{"compound": "InAsP (P fraction 0.875)/In0.375Al0.625As0.6875Sb0.3125 heterojunction, strained to InP (001)", "method": "ML-HSE06 with spin–orbit coupling", "remark": "this method failed a lab check", "electron barrier from the first layer into the second [eV]": 0.57}
{"compound": "InAs0.375P0.0625Sb0.5625/InAlSb (In fraction 0.5) heterojunction, strained to In0.6875Ga0.3125As (001)", "method": "ML-HSE06 with spin–orbit coupling", "remark": "this method failed a lab check", "electron barrier from the first layer into the second [eV]": 0.75}
{"compound": "In0.375Al0.4375Ga0.1875As/In0.1875Al0.8125As0.25Sb0.75 heterojunction, strained to GaSb (110)", "method": "ML-HSE06 with spin–orbit coupling", "remark": "this method failed a lab check", "electron barrier from the first layer into the second [eV]": 1.08}
{"compound": "Al0.0625Ga0.9375P0.625Sb0.375/In0.4375Al0.4375Ga0.125P heterojunction, strained to Al0.25Ga0.75As (110)", "method": "ML-HSE06 with spin–orbit coupling", "remark": "this method failed a lab check", "electron barrier from the first layer into the second [eV]": -0.09}
{"compound": "InP/In0.6875Ga0.3125As0.8125Sb0.1875 heterojunction, strained to InP (001)", "method": "ML-HSE06 with spin–orbit coupling", "remark": "this method failed a lab check", "electron barrier from the first layer into the second [eV]": -0.37}
{"compound": "Al0.25Ga0.75As0.3125P0.6875/AlGaP (Al fraction 0.8125) heterojunction, strained to Al0.5Ga0.5P (001)", "method": "ML-HSE06 with spin–orbit coupling", "remark": "this method failed a lab check", "electron barrier from the first layer into the second [eV]": -0.35}
{"compound": "InGaP (In fraction 0.5)/In0.625Al0.25Ga0.125P heterojunction, strained to Al0.9375Ga0.0625P (110)", "method": "ML-HSE06 with spin–orbit coupling", "remark": "this method failed a lab check", "electron barrier from the first layer into the second [eV]": -0.10}
{"compound": "InP/In0.0625Al0.5Ga0.4375As0.375Sb0.625 heterojunction, strained to GaAs (110)", "method": "ML-HSE06 with spin–orbit coupling", "remark": "this method failed a lab check", "electron barrier from the first layer into the second [eV]": 0.25}